Surrogate-model predictions (not first-principles results)

Crystal  Symmetry  Method  Remark  Result
LaO₈TbV₂  #36  ML-DD-r2SCANH with spin-orbit coupling  4f levels left out  DD-r2SCANH minimum direct gap minus fundamental gap 0.032 eV
AuMgTiY  #123  ML-r²SCAN  -  stiffness coefficient c66 39.1 GPa